Estimates for ideal, clean interfaces

| Compound | Method | Remark | Work of separation [J/m²] |
|---|---|---|---|
| YPt2(111) on LaMg2(111) | ML-predicted r²SCAN+rVV10 | - | 3.3 |
| Cu2O(110) on FeSi(110) | ML-predicted r²SCAN+rVV10 | - | 2.7 |
| AuSn4(010) on MgSb2O6(001) | ML-predicted r²SCAN+rVV10 | this method failed a lab check: work of separation | 2 |
| Fd-3m LaMg2(111) on R-3m LiRhO2(0001) | ML-predicted r²SCAN+rVV10 | this method failed a lab check: work of separation | 1.6 |
| Ce(111)/anatase-type TiO2(101) interface | ML-predicted r²SCAN+rVV10 | this method failed a lab check: a work of adhesion's change between two substrates | 2.2 |
| PdHg(110) on Ag(100) | ML-predicted r²SCAN+rVV10 | - | 2 |
| P-3m1 PtSe2(0001) on Pm-3m LaZn(100) | ML-predicted r²SCAN+rVV10 | - | 2 |
| ZrTe3(001) on Pd(111) | ML-predicted r²SCAN+rVV10 | - | 1.8 |